Estimates for ideal, clean interfaces

Calculations on a film of orthorhombic La2TiO5(001) on trigonal BaMg2As2(0001) with ML-predicted r2SCAN+rVV10 yield a W_sep of 1.4 J/m^2. With ML-predicted r2SCAN+rVV10, we obtain for a film of hexagonal WC(10-10) on monoclinic CaAl4O7(100) (remark: this method failed a lab check: work of separation) a W_sep of 0.98 J/m^2. Calculations on R-3m PdCoO2(0001) on I4/mmm WSi2(101) with ML-predicted r2SCAN+rVV10 yield a W_sep of 5.13 J/m^2. Calculations on I4/mmm Dy2O2Te(103) on R-3m KYS2(10-14) with ML-predicted r2SCAN+rVV10 yield a W_sep of 1.04 J/m^2. Calculations on a film of cubic LaCd(110) on orthorhombic Ir2Si(001) with ML-predicted r2SCAN+rVV10 yield a W_sep of 3.64 J/m^2. Calculations on R-3 CaPtF6(01-12) on C2/m Ga2O3(100) with ML-predicted r2SCAN+rVV10 yield a W_sep of 0.32 J/m^2. With ML-predicted r2SCAN+rVV10, we obtain for a film of hexagonal NbSe2(0001) on cubic ScRh3(111) a W_sep of 2.07 J/m^2. Calculations on P-3m1 Ge2As2Te5(0001) on P63/mmc InSe(0001) with ML-predicted r2SCAN+rVV10 yield a W_sep of 0.28 J/m^2. Calculations on a film of monoclinic BiVO4(11-1) on hexagonal CdS(11-20) with ML-predicted r2SCAN+rVV10 yield a W_sep of 0.5 J/m^2. Calculations on a film of tetragonal In(101) on trigonal Ni2In3(10-10) with ML-predicted r2SCAN+rVV10 yield a W_sep of 1.94 J/m^2. With ML-predicted r2SCAN+rVV10, we obtain for I4/mcm CoSn2(101) on Fm-3m Co2FeGa(100) a W_sep of 2.68 J/m^2. With ML-predicted r2SCAN+rVV10, we obtain for a film of tetragonal Ta2Si(101) on monoclinic Ga2O3(100) (remark: this method failed a lab check: work of separation) a W_sep of 1.48 J/m^2.